Approximate values from a learned model (not first-principles results)

| formula | space group | case | theory | remark | result |
|---|---|---|---|---|---|
| Te<sub>0.6</sub>Ge<sub>0.31</sub>Si<sub>0.09</sub> glass | - | - | ML-r²SCAN+D3 | a learned potential made the glass | formation energy 0.1 eV/atom |
| TiN (001)/PtCoO<sub>2</sub> (01−12) interface | - | - | ML-r²SCAN+rVV10 | this method failed a lab check | work of separation 2.2 J/m² |
| cubic Sr<sub>2</sub>MgCrO<sub>6</sub> | Fm-3m, cubic | - | ML-r2SCAN meta-GGA | - | estimated band gap 0.4 eV |
| HfSiO<sub>4</sub>–crystalline Ir<sub>3</sub>Mg interface | - | - | ML-r2SCAN meta-GGA | a learned potential made the glass | unrelaxed work of separation 1.8 J/m² |
| Si<sub>0.48</sub>Y<sub>0.46</sub>Mg<sub>0.06</sub>O<sub>x</sub> glass | - | - | an ML model of a learned potential | - | density 3.8 g/cm³ |
| tetragonal Ba<sub>2</sub>IrPd<sub>3</sub>In<sub>4</sub> | P-4m2, tetragonal | - | ML-r2SCAN meta-GGA | - | plasma frequency 3.9 eV |
| orthorhombic ScCu<sub>2</sub>Zn<sub>10</sub> | Fmmm, orthorhombic | - | ML-r2SCAN meta-GGA | - | plasma frequency 5.5 eV |
| Hf<sub>3</sub>Si<sub>2</sub> contact to O-terminated diamond (001) | - | - | ML-r²SCAN with HSE06 band edges | this method failed a lab check | electron barrier 3.0 eV |
| rhombohedral MgHfO<sub>3</sub> (magnesium hafnate) | R-3, rhombohedral | Hf self-interstitial | ML-r²SCAN with HSE06 band edges | further charges may be stable | transition level above valence band (+1/0) 5.5 eV |
| aluminum silicon oxynitride glass (Al<sub>0.61</sub>Si<sub>0.39</sub>O<sub>1.071</sub>N<sub>0.416</sub>) | - | - | an ML model of a learned potential | - | density 2.8 g/cm³ |
| monoclinic NaCe<sub>4</sub>N<sub>5</sub> | C2/m, monoclinic | (3 1 -1)-oriented surface | ML-r2SCAN meta-GGA | - | work function 2.2 eV |
| orthorhombic Cs<sub>2</sub>AgVS<sub>4</sub> | Fddd, orthorhombic | S vacancy, at the chemical potential limit most favorable to the defect | ML-r²SCAN with HSE06 band edges | further charges may be stable | formation energy with Fermi level in mid gap 2.0 eV |